1. Ta3N5 (Cmcm), (001) surface, from the bulk band edges: ML-HSE06 ionization potential (IP) 5.7 eV
2. AlHgRbF6 (P312), (11-22) face, from the bulk band edges: ML-r2SCAN ionization potential (IP) 8.1 eV
3. TiAc2CaO6 (P2_1/c), (10-1) face, from the bulk band edges: ML-HSE06 ionization potential (IP) 6.5 eV
4. Co4Sc6O13 (I-43m), (110) surface, from the bulk band edges: ML-r²SCAN+U ionization potential (IP) 5.3 eV
5. SrO3 (P-3m1), (0001) face, from the bulk band edges: ML-HSE06 ionization potential (IP) 6.0 eV
6. BaSb2O6 (barium antimonate) (P-31m), (10-11) face, from the bulk band edges: ML-HSE06 ionization potential (IP) 8.5 eV
7. ZnLi2GeS4 (I-42m), (101) face, from the bulk band edges: ML-r2SCAN ionization potential (IP) 6.1 eV
8. CoSb2Te2O4F12 (P-1), (001) face, from the bulk band edges: ML-r²SCAN+U+rVV10 ionization potential (IP) 8.2 eV
9. K2BaAuBO3 (P63/mmc), (0001) surface, from the bulk band edges: ML-r2SCAN ionization potential (IP) 3.1 eV
10. Ta2Bi2RaO9 (I4/mmm), (102) face, from the bulk band edges: ML-HSE06 ionization potential (IP) 6.8 eV
11. Sr2P2O7 (strontium pyrophosphate) (C2/m), (110) face, from the bulk band edges: ML-HSE06 ionization potential (IP) 6.8 eV
12. RaGd2O4 (Pnma), (100) surface, from the bulk band edges: ML-HSE06 ionization potential (IP) 3.9 eV
13. GeP2S6 (R3), (10-14) face, from the bulk band edges: ML-r2SCAN ionization potential (IP) 6.4 eV
14. Y2LaCrS6 (P21/c), (010) surface, from the bulk band edges: ML-HSE06 ionization potential (IP) 6.2 eV
15. Sb3AsSe6 (P2_1/m), (10-2) face, from the bulk band edges: ML-HSE06 ionization potential (IP) 5.0 eV
16. ZrCs2Te3O12 (Pm), (20-1) face, from the bulk band edges: ML-HSE06 ionization potential (IP) 7.2 eV
17. ScAsSe2S2 (P-1), (011) face, from the bulk band edges: ML-r²SCAN+rVV10 ionization potential (IP) 6.4 eV
18. monoclinic LuAM, (11-2) face, from the bulk band edges: ML-HSE06 ionization potential (IP) 7.3 eV
19. Gd5Ru2O12 (C2/m), (11-2) surface, from the bulk band edges: ML-r2SCAN ionization potential (IP) 5.4 eV
20. BeBa4Se5 (I-4m2), (1110) face, from the bulk band edges: ML-r2SCAN ionization potential (IP) 4.4 eV
21. PtK2RbF5 (P4/mbm), (100) face, from the bulk band edges: ML-r2SCAN ionization potential (IP) 4.7 eV
22. TiAl2InO6 (P1), (-341) face, from the bulk band edges: ML-HSE06 ionization potential (IP) 5.4 eV
23. TaLu3O7 (P-1), (001) face, from the bulk band edges: ML-HSE06 ionization potential (IP) 6.6 eV
24. V2CoO5 (C2/c), (51-1) face, from the bulk band edges: ML-HSE06 ionization potential (IP) 6.7 eV
25. RaGe2O5 (P-1), (02-1) face, from the bulk band edges: ML-r2SCAN ionization potential (IP) 6.6 eV
26. NbScBa4O8 (Cmmm), (010) face, from the bulk band edges: ML-HSE06 ionization potential (IP) 4.1 eV
27. Sr2Ca14Be7CdN16 (Pm), (001) surface, from the bulk band edges: ML-HSE06 ionization potential (IP) 2.3 eV
28. Ru2MnCa2O8 (C2/c), (110) face, from the bulk band edges: ML-HSE06 ionization potential (IP) 5.2 eV
29. BaZnF4 (barium zinc fluoride) (Cmc2_1), (010) face, from the bulk band edges: ML-HSE06 ionization potential (IP) 8.8 eV
30. Na2MgSiSe4 (C2), (001) surface, from the bulk band edges: ML-HSE06 ionization potential (IP) 5.2 eV
31. grossite calcium dialuminate, (100) face, from the bulk band edges: ML-HSE06 ionization potential (IP) 7.3 eV
32. CdZnTe2 (I-42d), (102) surface, from the bulk band edges: ML-r²SCAN+rVV10 ionization potential (IP) 5.5 eV